# Estimates from a network trained on simulations for possibly hypothetical materials

Compound & Space group & System & Theory & Result \\
\hline
C1 Ga1 Ge1 Ti2(011) slab & Pnma, No. 62 & - & an ML model of the study of adsorption in HSE06+D4 (starting from r2SCAN's structures) & adsorption energy of O by HSE06+D4 -1.26 eV \\
Co2 O4 Si1(110) slab & I$\bar{4}$2d, No. 122 & - & an ML model of the study of adsorption in HSE06 (starting from r2SCAN's structures) & adsorption energy of H by HSE06 -0.03 eV \\
Hg2SnGeN4 & Pmn21 & (010) surface & ML-RPBE & adsorption energy of OH by RPBE 0.90 eV \\
Y10Co9B4Ru4 & Fmmm & (012) surface & ML-RPBE & adsorption energy of OH by RPBE -1.97 eV \\
CsPaAs2 & P-3m1 & (10-11) surface & ML-RPBE & adsorption energy of O by RPBE -0.73 eV \\
Ag1 Sn3 Sr1(116) slab & I4mm, No. 107 & - & an ML model of the study of adsorption in HSE06 (starting from r2SCAN+rVV10's structures) & adsorption energy of HCOO by HSE06 -2.04 eV \\
B1 P2 Ru2(001) slab & I4/mmm, No. 139 & - & ML-DFT-r2SCAN & adsorption energy of NH3 by r2SCAN -0.89 eV \\
Ag1 O4 Rh2(11$\bar{1}$) slab & P2/m, No. 10 & - & ML-RPBE & adsorption energy of CO by RPBE -1.70 eV \\
ZrOsGe & Pnma & (101) surface & an ML model of the study of adsorption in HSE06+D4 (starting from r2SCAN's structures) & adsorption energy of OH by HSE06+D4 -2.01 eV \\
HfB12Ga3 & P4/mmm & (114) surface & ML-DFT-r2SCAN & adsorption energy of CO by r2SCAN -1.50 eV \\
Ba7 Sr2(10$\bar{1}$0) slab & P$\bar{3}$1m, No. 162 & - & ML-RPBE & adsorption energy of N by RPBE -0.85 eV \\
La3Ga2 & R-3 & (10-11) surface & ML-RPBE & adsorption energy of H by RPBE -0.70 eV \\